the fcc Ac(110)/tetragonal KAgO(110) contact, fit 2 was studied in ML-r2SCAN+rVV10 with HSE06 band edges (remark: this method failed a lab check), where its n-type Schottky barrier height equals 0.30 eV. Cl3 La2 O1 (No. 12) was studied in ML-r2SCAN+rVV10, where its hole effective mass equals 11.7 m₀. Within ML-r2SCAN, V_Ta[0] in Ta2 Tc1 W1 (No. 225) (Ta-rich chemical potentials) is found to have an E_form of 4.37 eV. Within ML-r2SCAN+U, Fe1 O3 Sb1 (No. 15) (for T = 300 K) is found to have a lattice contribution to thermal conductivity in the isotopically pure limit of 3.11 W/mK. Within ML-r2SCAN, K1 La12 Mo1 O24 Sn2 (No. 148) is found to have an estimated Eg of 1.40 eV. Within ML-r2SCAN, Ni4Al11 (P-1) is found to have a K0 of 126 GPa. F12 Mo2 Na3 W1 (No. 33) was studied in ML-r2SCAN+U, where its effective mass of electrons equals 1.99 m₀. monolayer Bi2Te3 on Sb(01-12) was studied in ML-r2SCAN+rVV10 with HSE06 band edges (remark: this method failed a lab check), where its n-type Schottky barrier height equals -0.62 eV. A neutral S vacancy in Sr3As2S6 (C2/c) (S-rich) was studied in ML-r2SCAN, where its E_form equals 1.48 eV. Within ML-r2SCAN with HSE06 band edges, Hf_V in Bi1 Ca2 O6 V1 (No. 36) (at the chemical potential limit most favorable to the defect) (remark: further charges may be stable) is found to have an E_form (EF at midgap) of 0.60 eV. Within ML-r2SCAN with HSE06's shift, Si–Al–B–O–N glass (24.5 at.% Si, 8 at.% Al, 5.7 at.% B, 45.7 at.% O and 16 at.% N) (remark: a learned potential made the glass; this method failed a lab check) is found to have an estimated Tauc gap energy ET of 5.69 eV. Within ML-r2SCAN, La2LuZr4S10 (Cm) is found to have a K0 of 76 GPa.